ML estimates

As<sub>3</sub>MoO<sub>24</sub>P<sub>6</sub> (P-1) by ML-r²SCAN+U shifted to the HSE06 gap -> predicted onset above band gap 0.595 eV
Ag<sub>5</sub>Al<sub>2</sub>Ba (Immm) by ML-r2SCAN meta-GGA -> sunlight absorbed by an opaque piece 25.6 %